Predictions of a model fitted to DFT for possibly hypothetical materials

ML-r²SCAN+rVV10 and r²SCAN gives ScAlAg$_{2}$Se$_{2}$S$_{2}$ [P2$_{1}$] a magnitude of the hydrostatic piezoelectric coefficient d$_{h}$ of 1.18 pC/N.
ML-r²SCAN with independent particles and HSE06's gap predicts that AgO$_{2}$ [C2/m] has a reciprocal dispersive power of 6.8.